Machine-learning estimates, not calculations

Within surrogate r2SCAN+rVV10, a film of face-centered cubic Pt(110) on orthorhombic SrZrO3(101) (remark: this method failed a lab check: work of separation) is found to have a work of separation of 2.22 J/m^2.
Within surrogate r2SCAN+rVV10, P21/m Nb2Se3(10-1) on Cmcm ZrSi2(010) is found to have a work of separation of 1.78 J/m^2.
Fd-3m LaMg2(100) on Pnnm In4Se3(010) was studied in surrogate r2SCAN+rVV10 (remark: this method failed a lab check: work of separation), where its work of separation equals 1.56 J/m^2.
a film of orthorhombic BaAg2(011) on cubic Mg2Ge(110) was studied in surrogate r2SCAN+rVV10 (remark: this method failed a lab check: work of separation), where its work of separation equals 1.1 J/m^2.
Within surrogate r2SCAN+rVV10, a film of cubic YB6(111) on tetragonal Ba2ZnN2(001) (remark: this method failed a lab check: work of separation) is found to have a work of separation of 0.86 J/m^2.
a film of 3C-Ag(111) on hexagonal Cd(10-10) was studied in surrogate r2SCAN+rVV10, where its work of separation equals 1.76 J/m^2.
C2/m NbAs2(20-1) on Fm-3m Rb2O(100) was studied in surrogate r2SCAN+rVV10 (remark: this method failed a lab check: work of separation), where its work of separation equals 0.62 J/m^2.
Within surrogate r2SCAN+rVV10, a film of FeB-type TiB(001) on hexagonal YGa2(11-20) is found to have a work of separation of 3.06 J/m^2.
Fm-3m Al(111) on I-42d CuGaSe2(101) was studied in surrogate r2SCAN+rVV10 (remark: this method failed a lab check: work of separation), where its work of separation equals 0.9 J/m^2.
Within surrogate r2SCAN+rVV10, I4/mcm W2B(211) on P6/mmm HfB2(0001) is found to have a work of separation of 6.03 J/m^2.
Fm-3m DyH2(111) on R-3m RbYS2(10-14) was studied in surrogate r2SCAN+rVV10 (remark: this method failed a lab check: work of separation), where its work of separation equals 0.62 J/m^2.
Within surrogate r2SCAN+rVV10, a film of hexagonal Mg(10-11) on antifluorite K2Te(110) (remark: this method failed a lab check: work of separation) is found to have a work of separation of 0.53 J/m^2.
Within surrogate r2SCAN+rVV10, a film of CuAu-type NbIr(101) on orthorhombic CuSe2(010) is found to have a work of separation of 2.59 J/m^2.
a film of anosovite-type Ta3N5(001) on tetragonal Ga2Te5(101) was studied in surrogate r2SCAN+rVV10, where its work of separation equals 0.6 J/m^2.
Within surrogate r2SCAN+rVV10, a film of cubic KCl(100) on cubic AgCl(100) is found to have a work of separation of 0.36 J/m^2.
a film of orthorhombic NiGe(001) on TiO2(112) [I4_1/amd] was studied in surrogate r2SCAN+rVV10 (remark: this method failed a lab check: work of separation), where its work of separation equals 0.72 J/m^2.
a film of trigonal Ag2F(01-11) on cubic LuS(100) was studied in surrogate r2SCAN+rVV10, where its work of separation equals 2.38 J/m^2.
a film of hexagonal NbSe2(0001) on A15 Nb3Te(110) was studied in surrogate r2SCAN+rVV10, where its work of separation equals 2.45 J/m^2.
Sr-ended SrMoO3(001) (cubic perovskite structure) with a CoAl(110) overlayer was studied in surrogate r2SCAN+rVV10 (remark: this method has passed no lab check, and failed one on pairs that react), where its work of separation equals 1.28 J/m^2.
a film of hexagonal MoP(10-11) on orthorhombic MoGe2(001) was studied in surrogate r2SCAN+rVV10, where its work of separation equals 3.51 J/m^2.
a film of B1 HoS(100) on rhombohedral Pd20Te7(01-12) was studied in surrogate r2SCAN+rVV10, where its work of separation equals 1.88 J/m^2.
Within surrogate r2SCAN+rVV10, a film of Co2Si-type Ni2Ge(101) on fcc Cu(111) is found to have a work of separation of 3.06 J/m^2.
a film of cubic RhSi(100) on cubic Co2MnSi(111) was studied in surrogate r2SCAN+rVV10, where its work of separation equals 3.91 J/m^2.
Within surrogate r2SCAN+rVV10, C2/m Nb2Se(001) on Fm-3m Mg2Sn(110) (remark: this method failed a lab check: work of separation) is found to have a work of separation of 0.84 J/m^2.
Within surrogate r2SCAN+rVV10, a film of tetragonal Ir3Si(001) on cubic Cu3Au(100) is found to have a work of separation of 4.95 J/m^2.
a film of rutile-type IrO2(100) on hexagonal AuSn(10-10) was studied in surrogate r2SCAN+rVV10, where its work of separation equals 1.88 J/m^2.
Within surrogate r2SCAN+rVV10, Pm-3m SmRh(111) on P-6m2 GaSe(0001) (remark: this method failed a lab check: work of separation) is found to have a work of separation of 1.17 J/m^2.
Within surrogate r2SCAN+rVV10, a film of CaCu5-type ThIr5(10-10) on hexagonal HfB2(0001) is found to have a work of separation of 6.15 J/m^2.
a film of body-centered cubic Mo(100) on cubic Ag2MoO4(110) was studied in surrogate r2SCAN+rVV10 (remark: this method failed a lab check: work of separation), where its work of separation equals 3.05 J/m^2.
Within surrogate r2SCAN+rVV10, Na(110) on LaGaO3(010) (orthorhombic perovskite structure) (remark: this method failed a lab check: a work of adhesion's change between two substrates) is found to have a work of separation of 2.25 J/m^2.
Al(001) on ReB2(11−20) (rhenium diboride structure) was studied in surrogate r2SCAN+rVV10 (remark: this method has passed no lab check, and failed one on pairs that react), where its work of separation equals 3.81 J/m^2.
Within surrogate r2SCAN+rVV10, a film of MAX-phase Zr2InN(0001) on hexagonal Ru(10-10) is found to have a work of separation of 5.34 J/m^2.